# Output of a DFT surrogate for known or invented materials

formula  symmetry  case  method  remark  result
Fe5Ag5B2Sb3  P4/mmm  -  ML-r2SCAN  -  estimated Eg 0.00 eV
intermetallic Pd4IrCu3(100) slab  P4/mmm  -  ML-r2SCAN  -  work function 4.73 eV
Ta14.8B12.5Si5.6O67.1 glass  -  -  ML-r2SCAN+rVV10  a learned potential made the glass  tensile modulus 65 GPa
Pm-3n V3Si(110) on Fm-3m GeTe(100)  -  -  ML-r2SCAN+rVV10 with HSE06 band edges  this method failed a lab check  electron Schottky barrier 0.36 eV
monolayer MoSe2 on Zr(0001)  -  -  ML-r2SCAN+rVV10  -  rigid work of separation 2.21 J/m^2
PrC6N9(001) slab  Cmcm  -  ML-r2SCAN  -  surface energy per unit area 0.15 J/m^2
hexagonal Pt2Ge(11-21)/orthorhombic Sc2S3(001) stack  -  -  ML-r2SCAN+rVV10  this method failed a lab check  separation work 1.14 J/m^2
perovskite LaErO3  -  lanthanum–erbium anti-site defect pair, charge: 0  ML-r2SCAN  -  ΔE for site exchange of a nearby atom pair 1.39 eV